# Output of a DFT surrogate for possibly hypothetical materials (not calculations)

LuAl7N8 in Cm; ML-r2SCAN; effective hole mass 3.0 m₀
orthorhombic Li2NiO2; ML-r2SCAN; effective hole mass 3 m₀
Na2ZnP4O12 in Cc; ML-r2SCAN; effective hole mass 7 m₀
Cs4K2LiAg2As3 in Cmcm; ML-r²SCAN+rVV10; effective hole mass 2.8 m₀
Gd2AlV7Ag7O29 in P-1; ML-r2SCAN; effective hole mass 7 m₀
FrCsAcGdF8 in C2; ML-r2SCAN; effective hole mass 21 m₀
AuHg2NO4 in Pbam; ML-r2SCAN; effective hole mass 1.0 m₀
Ba2Sr3Sb4 in P21/c; ML-r²SCAN+rVV10; effective hole mass 0.8 m₀
Cs2CuF5 in Fdd2; ML-r2SCAN; effective hole mass 25 m₀
ZnAl2TiN4 in Pc; ML-r2SCAN; effective hole mass 1.9 m₀
PbIn4Te7 in Pmn21; ML-r2SCAN; effective hole mass 1.0 m₀
Mg5OS4 in P3m1; ML-r²SCAN+rVV10; effective hole mass 2.1 m₀
BaPtIrO6 in P312; ML-r2SCAN; effective hole mass 5 m₀
Sr3Al2TeO9 in P-3m1; ML-r2SCAN; effective hole mass 1.7 m₀
Bi2Ga4Te9 in P21/m; an ML model of a calculation of effective masses (r²SCAN on HSE06+D3's structure, without spin-orbit coupling); average effective mass of holes 0.7 m₀
Li2Sr2Mg2SiTe3 in P-3m1; ML-r2SCAN; effective hole mass 0.6 m₀
K6Zr2O7 in P-1; ML-r2SCAN; effective hole mass 15 m₀
K3MgCd2F9 in P21; ML-r2SCAN; effective hole mass 2.5 m₀
BaNb(PO4)2 in C2/m; ML-r2SCAN; effective hole mass 18 m₀
CsVSe2 in P-1; ML-r²SCAN+rVV10; effective hole mass 6 m₀
C6H8Br2F3N3 in Cmcm; ML-r²SCAN+rVV10; effective hole mass 4 m₀
C26H20As2Cl2N4O4 in P1; ML-r²SCAN+rVV10; effective hole mass 8 m₀
FrCs7Ca6Cl20 in C2/m; ML-r²SCAN+rVV10; effective hole mass 8 m₀
NaGaBr6 in P1; ML-r²SCAN+rVV10; effective hole mass 5 m₀
Ca12V7ReO32 in P1; ML-r2SCAN; effective hole mass 27 m₀
KAl(BH4)4 in I41/a; ML-r2SCAN; effective hole mass 8 m₀
Ba6Nb7N3O19 in P3m1; an ML model of a calculation of effective masses (r²SCAN on HSE06's structure, without spin-orbit coupling); average effective mass of holes 3.1 m₀
SnGeSe3 in P21/c; ML-r²SCAN+rVV10; effective hole mass 0.7 m₀
Sr2CuAmO6 in Fm-3m; ML-r²SCAN+U; effective hole mass 1.5 m₀
Zr2O3(CO3) in C2/m; ML-r²SCAN+rVV10; effective hole mass 2.3 m₀
Al5In6Sb10As in R32; ML-r²SCAN+rVV10; effective hole mass 0.4 m₀
Ge8H12CdN8O4 in P21/c; ML-r²SCAN+rVV10; effective hole mass 3.1 m₀